Predictions of a model fitted to DFT for known or invented materials (not first-principles results)

tetragonal Ca₃Ba₉Si₈Ge₂O₃₁ in I4/mmm / ML-r²SCAN + spin-orbit coupling / conduction-band spin splitting 0 meV
orthorhombic SrGaZn₃ intermetallic in Pmn2₁ / ML-r2SCAN / resistivity × MFP, worst axis 19 ×10⁻¹⁶ Ω m²
Y2HgS4 in Fd-3m / ML-r2SCAN / intensity of the strongest IR band 2213 km/mol
SrCuNSe3 in P21/m / ML-r²SCAN+rVV10 and r²SCAN / polaron effective mass mp* (holes) 1.9 m0
tetragonal Ru₂TlAs₂ (ruthenium thallium arsenide) in I4/mmm / ML-r2SCAN / solar absorptance of an opaque sample 54 %
tetragonal Ba₃Sn₇PbO₄₆ (barium tin lead oxide) in P4mm / ML-r²SCAN+rVV10 / estimated direct band gap 1.2 eV
tetragonal ScRu₂Zn₂ intermetallic in I4/mmm / ML-r2SCAN / ε2^inter(1.5 eV) 30
hexagonal Y₃AsSe₃ in P6₃/m / ML-r²SCAN+rVV10 / bulk modulus under hydrostatic loading 49 GPa
Cs2MgF4 in P4/mmm / ML-r2SCAN / effective hole mass along the crystallographic c axis 9 m0
orthorhombic Mg₃Ca₃Mo₂N₈ (magnesium calcium molybdenum nitride) in P2₁2₁2₁ / ML-r²SCAN shifted to the HSE06 gap / V-number 14
monoclinic AgCrO₂ (silver chromium oxide) in P2/c, absolute temperature 300 K / ML-r²SCAN+U / lattice thermal conductivity κl in the c direction 43 W/m-K
tetragonal K₄US₅ (potassium uranium sulfide) in I4/m / ML-r²SCAN+rVV10 shifted to the HSE06 gap / refractive index at 589 nm for light polarized along c 2.6
cubic Zr₆Co₇Ga₁₆ intermetallic in Fm3̄m / ML-r2SCAN / ε2^inter(5 eV) 13
orthorhombic NiTe₂P₃ in Imm2 / ML-r2SCAN / DOS-weighted average phonon frequency ωav 203 cm⁻¹
monoclinic BiCaSbO₅ in P2₁/c / ML-r²SCANh / estimated direct band gap 4.2 eV
tetragonal Sc₂CoPt intermetallic in P4/mmm / ML-r2SCAN / reflectance at the local minimum of the reflection spectrum 40 %